However they are worded, all statements below give machine-learned estimates of the named method's results, not calculations or measurements. Some random noise has been added.

With estimated HSE06, the association energy (energy cost of separating the pair) for neutral defects for Ga on Zr's site next to Y on Hf's site in HfZrO4 (Pc, an ordered alloy) is 0.8 eV.
[estimated r²SCAN+rVV10] The work of separation (relaxed, with the impurity staying on whichever surface gives the lower energy) for TiN(001) on quartz-type SiO2(0001) with 9.7 atoms of Al per square nanometre between them (remark: this method failed a lab check: a work of adhesion's change between two substrates) is 0.36 J/m².
According to estimated r²SCAN+rVV10, the work of separation (relaxed separated slabs minus the joined interface, per unit area, with the impurity on its preferred side) for YB6(111) coated with CuAu(101), with 1.1e15 atoms/cm² of O at the boundary (remark: this method has passed no lab check, and failed one on pairs that react) equals 0.4 J/m².
Method: estimated HSE06; property: trapping energy (energy released when the neutral cluster binds one more neutral interstitial); structure: one Ni atom in an interstitial position bound to the As3V complex in diamond-cubic germanium; value: about 3.12 eV.
The estimated HSE06 result for the binding energy for neutral defects (> 0 is attractive) of a defect pair of a substitutional strontium impurity at the gallium site and a substitutional cobalt impurity at the gallium site in CuAu-I ordered In0.5Ga0.5As (P-4m2, alloy with ordered site occupancy) is 0.6 eV.
System: the Bi–Zn complex (Bi_O–Znᵢ) in rhombohedral lanthanum aluminate; functional: estimated HSE06; binding energy of the complex for neutral pair from neutral constituents (> 0 is attractive): 4.2 eV.
For the relaxed work of adhesion for Rh(111) in contact with LiGaO2(010) across an interface containing 7.5 atoms/nm² of Cl (remark: not checked against measurements), the estimated r2SCAN value is 0.10 J/m².
With the estimated HSE06 functional, the binding energy (positive if they attract) (between neutral defects) for the Si-Nb pair (Si_O–Nb_Sn) in tetragonal stannous oxide works out to 0.6 eV.
Note that the estimated r2SCAN segregation energy (negative when the best interface site is more stable than a site inside the semiconductor) for Te on a host lattice site located at the Si(111)/NiGe boundary (remark: an idealized interface) is -1.4 eV.
The table lists the estimated HSE06 binding energy (positive if they attract) (between neutral defects) for the C-Sb pair (CO–SbO) in hexagonal lanthanum(III) oxide (P-3m1, #164) as 1.6 eV.
Estimated r2SCAN dopant segregation energy (positive if the dopant prefers the semiconductor interior to every interface site) for the Sn-on-Si substitution at the boundary between SiGe(001) and a film of a-Ti0.8B0.2O1.63N0.18 (remark: an idealized interface; a learned potential made the glass): -0.17 eV.
What does estimated HSE06 give for the binding energy of the complex for neutral pair from neutral constituents (isolated defects minus complex) of a Cd–Se defect pair (Cd_Si–Se_Ge) in zinc-blende Si₀.₅Ge₀.₅ (ordered alloy structure)? about 2.73 eV.
Result for a substitutional B atom at the Mo3Ge/Ge(110) interface (remark: an idealized interface), estimated r2SCAN level, segregation energy (minimum dopant energy over interface sites minus its energy within the semiconductor): -0.46 eV.
Entry for a Sᵢ-Nbᵢ pair in zinc-blende gallium antimonide: estimated HSE06 association energy for neutral pair from neutral constituents (positive = bound) = 1.4 eV.
We consider an interstitial W atom at the buried interface of VGe2 (CrSi2 type)-covered Si(111) (remark: an idealized interface), for which the estimated r2SCAN segregation energy is -2.3 eV.
Question: For the tungsten–manganese complex (W_Al–Mn_i) in rhombohedral LaAlO3, what is the binding energy of the complex for neutral pair from neutral constituents (> 0 is attractive) in estimated HSE06? Answer: about 1.8 eV.
The entry for the Ba(110)/MoC(10-10) stack with H at a coverage of 1.33 ML between the layers (remark: this method has passed no lab check, and failed one on pairs that react) records the estimated r²SCAN+rVV10 film-substrate work of separation (including relaxation, with the impurity remaining on the surface where it is more stable) as 1.6 J/m².
The segregation energy (best interface site versus semiconductor bulk, negative values favour pile-up) obtained with estimated r2SCAN for one O atom in an interstitial position where Sn meets SiGe(001) (remark: an idealized interface) is -0.68 eV.
